# A fitted model's guesses

ML-r²SCAN predicts that amorphous Co0.66Al0.12B0.22 alloy (remark: a learned potential made the glass) has an E_form of -0.1 eV atom⁻¹. ML-r2SCAN+rVV10 gives a-BGaAlOxNy (B:Ga:Al = 48:26:26, O:N = 80:20) (remark: a learned potential made the glass) an E_form of -2.2 eV atom⁻¹. ML-r²SCAN predicts that a-Ta0.56N0.44 (remark: a learned potential made the glass) has an E_form of -0.7 eV atom⁻¹. ML-r2SCAN+rVV10 predicts that a-In0.26Sb0.26Te0.48 (remark: a learned potential made the glass) has an E_form of -0.1 eV atom⁻¹. ML-r2SCAN+rVV10 gives a-Si0.62N0.38 (density 2.632 g/cm³) (remark: a learned potential made the glass) an E_form of -0.6 eV atom⁻¹. ML-r2SCAN+rVV10 gives a-SnO<sub>2</sub>–GeO<sub>2</sub>–In<sub>2</sub>O<sub>3</sub>–WO<sub>3</sub> (54.3 mol% SnO<sub>2</sub>, 21.7 mol% GeO<sub>2</sub>, 8.7 mol% In<sub>2</sub>O<sub>3</sub>, 15.2 mol% WO<sub>3</sub>) (remark: a learned potential made the glass) an E_form of -1.8 eV atom⁻¹. ML-r2SCAN+rVV10 gives a-Ge0.2Si0.17Te0.54S0.09 (remark: a learned potential made the glass) an E_form of 0.0 eV atom⁻¹. ML-r2SCAN+rVV10 predicts that a-Ca0.52Al0.36Mg0.12O1.18 (remark: a learned potential made the glass) has an E_form of -3.2 eV atom⁻¹. ML-r2SCAN+rVV10 gives a-La0.56Si0.27Al0.17O1.635 (remark: a learned potential made the glass) an E_form of -3.5 eV atom⁻¹. ML-r2SCAN+rVV10 predicts that amorphous Si61B39 oxynitride with 60% N (remark: a learned potential made the glass) has an E_form of -1.6 eV atom⁻¹. ML-r2SCAN+rVV10 predicts that a-In0.12Ge0.36Se0.52 (remark: a learned potential made the glass) has an E_form of -0.2 eV atom⁻¹. ML-r2SCAN+rVV10 gives amorphous C51N17Si14H18 at 2.721 g/cm³ (remark: a learned potential made the glass) an E_form of 0.0 eV atom⁻¹.